Surrogate-model predictions

Cmcm yttrium monosilicide (111) deposited on Fm-3m rhodium(110) was studied in ML-estimated r²SCAN+rVV10, where its ideal work of separation (W_sep) equals 4.1 J/m2.
Cmcm scandium monogermanide (111) deposited on Pm-3m thallium chloride (110) was studied in ML-estimated r²SCAN+rVV10 (remark: this method failed a lab check: work of separation), where its ideal work of separation (W_sep) equals 0.82 J/m2.
P63/mmc osmium(0001) deposited on P63/mmc niobium diselenide (0001) was studied in ML-estimated r²SCAN+rVV10, where its ideal work of separation (W_sep) equals 1.53 J/m2.
P63/mmc Pm(0001) on P63mc BeO(0001)A was studied in ML-estimated r²SCAN+rVV10 (remark: this method failed a lab check: work of separation), where its ideal work of separation (W_sep) equals 1.63 J/m2.
Within ML-estimated r²SCAN+rVV10, P63/mmc zinc(0001) deposited on P42/mnm chromium dioxide (110) is found to have an ideal work of separation (W_sep) of 1.39 J/m2.
Within ML-estimated r²SCAN+rVV10, P4132 Nb3Al2C(100) on Fm-3m InTe(100) is found to have an ideal work of separation (W_sep) of 1.83 J/m2.
Fm-3m Co2MnAl(111) deposited on R-3m strontium nitride iodide (0001) was studied in ML-estimated r²SCAN+rVV10 (remark: this method failed a lab check: work of separation), where its ideal work of separation (W_sep) equals 0.63 J/m2.
Cmcm VB(010) on R3m GeTe(11-20) was studied in ML-estimated r²SCAN+rVV10 (remark: this method failed a lab check: work of separation), where its ideal work of separation (W_sep) equals 3.39 J/m2.
Within ML-estimated r²SCAN+rVV10, P-3m1 tantalum hemicarbide (01-11) deposited on P6/mmm aluminum diboride (0001) is found to have an ideal work of separation (W_sep) of 3.63 J/m2.
P63/mcm Mn5Ge3(10-10) deposited on Pnma diniobium carbide (100) was studied in ML-estimated r²SCAN+rVV10, where its ideal work of separation (W_sep) equals 3.12 J/m2.
Within ML-estimated r²SCAN+rVV10, Im-3m Mo(111) on Fd-3m HfMo2(111) is found to have an ideal work of separation (W_sep) of 5.31 J/m2.
Within ML-estimated r²SCAN+rVV10, P4/mmm MnIr(112) deposited on P-3m1 hafnium diselenide (0001) (remark: this method failed a lab check: work of separation) is found to have an ideal work of separation (W_sep) of 1.12 J/m2.